Estimates from a network trained on simulations for known or invented materials (not calculations)

Formula	Symmetry	Theory	Pugh ratio (K/G)
V6AsWC5	Pmma	ML-r²SCAN	1.67